README: all listed values are machine-learned estimates of what the stated method would give and should not be cited as calculations or measurements. Some random noise has been added.

Q: What is the surrogate r2SCAN relaxed work of separation (impurity left on the energetically preferred surface) for TiAl(101) deposited over 1.2e15 H atoms per square centimetre on CrB-type TaB(111) (remark: not checked against measurements)? A: 2.13 J/m2.
For the segregation energy (dopant energy at the best interface site minus that inside the semiconductor) for an interstitial Mn atom at the plane of contact between Pd and SiGe(110) (remark: an idealized interface), the surrogate r2SCAN value is about -2.50 eV.
Property: relaxed interfacial work of separation; system: the Pd(111)-on-CaO(110) (rock salt structure) interface carrying Ti at a coverage of 0.50 ML (remark: not checked against measurements); surrogate r2SCAN value: 2.27 J/m².
In the case of Fe on the Si sublattice directly beside P substituting for Si in SiGe (remark: all defects neutral), the binding energy from surrogate HSE06 is 1.6 eV.
Evaluating the best-site segregation energy for a single Li interstitial at the interface that Si(110) forms with Sr5Ge3 (relaxed from COD 8101451) (remark: an idealized interface) with surrogate r2SCAN gives -0.9 eV.
Our surrogate r2SCAN estimate of the work of separation (relaxed, with the impurity staying on whichever surface gives the lower energy) for β-gallia-type Ga2O3(100) covered first with 10.2 atoms/nm² of H and then with Ca(001) (remark: not checked against measurements) is 0.91 J/m2.
For the energy of segregation (dopant at the optimal interface site minus dopant in the semiconductor) for the H_i defect at the Si(001) face beneath a layer of HfN (remark: an idealized interface), the surrogate r2SCAN value is -1.4 eV.
Surrogate HSE06 | the complex formed when an extra Hf atom between lattice sites joins a single Be2V defect in Si (Fd-3m) | interstitial detachment energy (cost of moving the added interstitial far from the cluster, all species neutral) | 3.62 eV
For an overlayer of Ag(111) on La2SiO5(-101) (X1 oxyorthosilicate structure) with Cl at 7.6 atoms per nm² at the buried interface (remark: not checked against measurements), the work of separation at the surrogate r2SCAN level of theory is about 0.46 J/m2.
